Estimated by a model fitted to DFT

Within estimated HSE06, Co at an interstitial site and substitutional La on the Sn site on neighbouring sites in rutile SnO2 (P42/mnm) is found to have a binding energy (positive if they attract) (La_Sn(0) + Co_i(+2) → La_Sn–Co_i(+2)) of 1.42 eV.
Sn substituting for Ga immediately neighbouring substitutional Nb on the Ga site in wurtzite GaN was studied in surrogate HSE06 (remark: shallow levels aren't counted), where its transition level for +3/+2 relative to the VBM equals 1.61 eV.
The 0 state of diffusing Pd interstitials in bixbyite In2O3 was studied in ML-r2SCAN, where its migration enthalpy equals 0.8 eV.
Substitutional Al on the Si sublattice next to a Na_i interstitial in beta-Si3N4 (P63/m) was studied in estimated HSE06 (remark: shallow levels aren't counted), where its transition level above valence band (0/-2) equals 5.33 eV.
C on N's site next to Ga on B's site in bulk hexagonal BN was studied in ML-HSE06, where its binding energy (positive if they attract) (between neutral defects) equals 0.01 eV.
Within ML-predicted HSE06, an arsenic atom occupying an oxygen site next to substitutional phosphorus on the oxygen sublattice in hexagonal La2O3 is found to have an energy released by the reaction As_O(-1) + P_O(-1) → As_O–P_O(-2) of 0.29 eV.
A Cr atom at an interstitial site beside Si at a Hf site in HfO2 (Pca21) was studied in estimated HSE06 (remark: shallow levels aren't counted), where its location of ε(+4/+3) above the valence band edge equals 1.58 eV.
Within ML-r2SCAN, interstitial Ni atoms carrying total charge +2 in C (Fd-3m) (diamond-cubic) is found to have a migration barrier of 1.07 eV.
The C_Ce-Ta_Ce pair in fluorite CeO2 was studied in estimated HSE06 (remark: shallow levels aren't counted), where its transition level above valence band (-3/-4) equals 3.46 eV.
The Ba_Zn–V_Zn complex in the -2 charge state in ZnSe (zinc-blende) was studied in surrogate HSE06, where its migration barrier equals 1.96 eV.
Within surrogate HSE06, Au on Si's site next to a vacancy of C in 3C-SiC (remark: shallow levels aren't counted) is found to have a transition level for +1/0 relative to the VBM of 0.65 eV.
The Cu_i-K_i complex in α-quartz SiO2 (P3221) was studied in surrogate HSE06 (remark: shallow levels aren't counted), where its transition level above valence band (0/-2) equals 7.54 eV.
Within estimated r2SCAN, interstitial N atoms with charge -1 in ZnO (P63mc) (wurtzite) is found to have an activation energy for migration of 1.54 eV.
A complex of a P atom occupying an As site and a vacant As site in zinc-blende GaAs was studied in ML-HSE06, where its binding energy associated with P_As(0) + v_As(-1) → P_As–v_As(-1) equals 0.17 eV.
Within surrogate HSE06, substitutional Si on the Y sublattice beside Li replacing an Y atom in C-type Y2O3 (remark: shallow levels aren't counted) is found to have a +2/+1 level relative to the VBM of 0.63 eV.
Within estimated HSE06, a vacancy of O next to interstitial Co in rutile TiO2 is found to have a fixed-charge binding energy for v_O(0) + Co_i(0) → v_O–Co_i(0) of 0.56 eV.
An interstitial O atom as a nearest neighbour of the Na interstitial in c-Si was studied in ML-predicted HSE06, where its binding energy (positive if they attract) (between neutral defects) equals 0.35 eV.
Within surrogate HSE06, the +1 state of the W interstitial in Si2N2O (Cmc21) (orthorhombic) is found to have a migration enthalpy of 0.79 eV.
Within estimated r2SCAN, Ta_i [+1] in HfSiO4 (zircon-type) is found to have a migration barrier of 0.62 eV.
Within estimated HSE06, the Ga_i-O_i complex in β-Ga2O3 is found to have a stabilization energy of the pair in Ga_i(+3) + O_i(-2) → Ga_i–O_i(+1) of 3.6 eV.
Within ML-HSE06, Ge on the Zn site paired with a La_Zn substitution in zinc-blende ZnS is found to have a binding energy with pair and constituents neutral of 0.32 eV.
Within ML-predicted HSE06, the Be-on-Ge substitution next to F on the O sublattice in alpha-quartz GeO2 (P3121) is found to have a binding energy (positive if they attract) (Be_Ge(-2) + F_O(+1) → Be_Ge–F_O(-1)) of 2.98 eV.
Within ML-predicted HSE06, Ga on In's site next to a vacancy of In in zinc-blende InP (remark: shallow levels aren't counted) is found to have a -1/-2 thermodynamic level (from VBM) of 0.69 eV.
Within ML-HSE06, a complex of a C_Zr substitution and Hf on the Zr site in monoclinic ZrO2 (remark: shallow levels aren't counted) is found to have a ε(+3/+1) above the valence band maximum of 0.43 eV.